Approximate values from a learned model for known or invented materials (not first-principles results)

We ran ML-r2SCAN on a neutral rhodium-site vacancy in RhAl3O6 [C2, No. 5] (μ_Rh at the Rh-rich limit) and found that its formation energy is 3.72 eV.
When BaHfBiOF7 [P-1] is calculated with ML-r2SCAN, the valence-band hole effective mass is 8.1 m₀.
When the (001) Pt15Os4W5 surface [P4/mbm, No. 127] is calculated with ML-RPBE, the Ead of N using RPBE is 0.62 eV.
When Cu3Au(111) on Pd2Si(0001) (Fe2P structure) is calculated with ML-r2SCAN+rVV10 (remark: this method failed a lab check), the work of separation is 2.76 J/m².
We ran an ML model of a learned potential on amorphous Si–Ta–Sc–O–N (17.8 at.% Si, 12.8 at.% Ta, 3 at.% Sc, 55.1 at.% O and 11.3 at.% N) and found that its ρ_mass is 4.54 g/cc.
When CuYHf [Imm2, No. 44] is calculated with ML-r2SCAN, the shear elastic modulus is 37.7 GPa.
When Rh4Pd2CuTi [P4/mmm] is calculated with ML-r2SCAN, the heat of formation is -0.26 eV atom⁻¹.
We ran ML-r2SCAN on Ca2P2O7 [P21/c, No. 14] and found that its static dielectric constant is 8.6.